A fitted model's guesses for known or invented materials (not first-principles results)

cubic RbBa₇In₄Nb₄O₂₄ (P-43m), neutral O monovacancy (VO), O-rich by ML-DFT-r2SCAN -> defect formation enthalpy ΔH_f 0.1 eV
Fd-3m C(111) on P63/mmc Li3P(10-10) by ML-r²SCAN+rVV10 with HSE06 band edges -> band offset VBM(C) − VBM(Li₃P) -0.3 eV